Values estimated by a neural network for known or invented materials (not first-principles results).

| formula | space group | functional | result |
|---|---|---|---|
| MnCa2GeO4 | No. 147 | ML-DFT-HSE06 | electronic permittivity 4.0 |
| magnesium palladium chromium oxide (MgPd3Cr8O16) | No. 115 | ML-HSE06, on the structure from r²SCAN+U | electronic permittivity 5.4 |
| K3Ca2NpO6 | C2/m | ML-DFT-r2SCAN | electronic permittivity 3.4 |
| Hf3Y3RbK2S12 | No. 51 | ML-DFT-r2SCAN | electronic permittivity by r2SCAN 5.0 |
| sodium calcium tantalum oxide (NaCa3TaO6) | No. 167 | ML-DFT-r2SCAN | electronic permittivity 3.7 |
| Be8N3H8O2F11 | No. 1 | ML-DFT-r2SCAN | electronic permittivity by r2SCAN 2.0 |
| scandium molybdenum oxide (Sc2MoO6) | No. 150 | ML-r²SCANh | electronic permittivity 5.0 |
| Zn3MoO6 | P63/mcm | ML-r²SCAN+U and HSE06 | electronic permittivity 4.7 |